Surrogate-model predictions for known or invented materials (not simulated directly):

ML-r2SCAN run on W5Mo4 [I4/mmm] finished: bulk modulus = 300 GPa